Neural-network predictions (not first-principles results)

We ran ML-r2SCAN with HSE06 band edges on P on Si's site in SiC (space group P63mc) (remark: further charges may be stable) and found that its (+1/0) defect level above the top of the valence band is 2.9 eV.